Machine-learning estimates, not calculations

4H-SiC, Ge_Si-Cr_i complex by surrogate HSE06 → binding energy (positive if they attract) (Fermi level at mid-gap) -0.03 eV
monoclinic HfO2 (space group P21/c), Ba_Hf-N_i pair by ML-HSE06 (remark: shallow levels aren't counted) → energy of the 0/-1 transition above the valence band top 2.4 eV
hexagonal GaN, Ca in place of one Ga atom paired with substitutional Sc on the Ga sublattice by ML-estimated HSE06 → binding energy evaluated at the conduction band's bottom 0 eV